Ac7V3H7S7O11(01-11) surface in #164 by ML-RPBE -> adsorption energy of atomic sulfur at the GGA-RPBE level -0.66 eV
Mg2Sr5Sn in P4/mmm, (102) surface by ML-RPBE -> adsorption energy of atomic sulfur at the GGA-RPBE level -2.98 eV